Surrogate-model predictions

formula & theory & remark & result \\
\hline
Ag₃Sn (100) (Pmmn)/HfO₂ (100) (P4₂/nmc) interface & estimated r2SCAN+rVV10 & this method failed a lab check: work of separation & work of separation per unit area 0.8 J m-2 \\
FeNi₃ (110) (Pm3̄m)/Sm₂O₂Te (103) (I4/mmm) interface & estimated r2SCAN+rVV10 & this method failed a lab check: work of separation & work of separation per unit area 1.95 J m-2 \\
C2/c Li3TaO4(001) on Cmme Pb2OClF(010) & estimated r2SCAN+rVV10 & - & work of separation per unit area 0.42 J m-2 \\
P63/mmc Tm(0001) on P4/mmm CoPt(100) & estimated r2SCAN+rVV10 & - & work of separation per unit area 4.87 J m-2 \\
NiAl (110) (Pm3̄m)/HfS₃ (001) (P2₁/m) interface & estimated r2SCAN+rVV10 & this method failed a lab check: work of separation & work of separation per unit area 0.84 J m-2 \\
ScRh₃ (111) (Pm3̄m)/TlBiTe₂ (0001) (R3̄m) interface & estimated r2SCAN+rVV10 & this method failed a lab check: work of separation & work of separation per unit area 1.05 J m-2 \\
ThO₂ (111) (Fm3̄m)/Bi₂Te₃ (0001) (R3̄m) interface & estimated r2SCAN+rVV10 & - & work of separation per unit area 0.34 J m-2 \\
YAg (110) (Pm3̄m)/YF₃ (010) (Pnma) interface & estimated r2SCAN+rVV10 & this method failed a lab check: work of separation & work of separation per unit area 0.86 J m-2 \\
Cr (110) deposited on Ti-terminated Ti₃SiC₂ (0001) & estimated r2SCAN+rVV10 & this method has passed no lab check, and failed one on pairs that react & interface separation energy 4.24 J m-2 \\
Pnma MoGe2(001) on P63/mmc Ho(0001) & estimated r2SCAN+rVV10 & - & work of separation per unit area 3.7 J m-2 \\
ZnSb₂O₆ (100) (P4₂/mnm)/Mg₂SiO₄ (100) (Pnma) interface & estimated r2SCAN+rVV10 & - & work of separation per unit area 1.75 J m-2 \\
I4/mcm Ta2B(211) on Fm-3m Al(111) & estimated r2SCAN+rVV10 & - & work of separation per unit area 3.85 J m-2 \\